Values estimated by a neural network for real and hypothetical materials (not simulated directly)

Ca5Sn4 (space group C2/m, monoclinic)
functional: ML-DFT (r2SCAN)
interband ε2 at 1.5 eV: 13

NiAu2Ge (space group Fm-3m, cubic)
functional: ML-DFT (r2SCAN)
interband ε2 at 1.5 eV: 21

GaAgBPd7 (space group C2/m)
functional: ML-DFT (r2SCAN)
interband ε2 at 1.5 eV: 26

CoCuPd2 (space group P4/mmm, tetragonal)
functional: ML-DFT (r2SCAN)
interband ε2 at 1.5 eV: 27